Machine-learning estimates, not calculations

ML-HSE06 gives Fe on the Ge sublattice directly beside substitutional Ni on the Ge site in quartz-type GeO2 an energy lowering upon pairing, Fe_Ge(-1) + Ni_Ge(-1) → Fe_Ge–Ni_Ge(-2) of 0.25 eV.
ML-estimated HSE06 gives Nb substituting for Zn paired with a single Re atom replacing Zn at nearest-neighbour distance in zinc-blende ZnS a charge-neutral pair binding energy of 0.61 eV.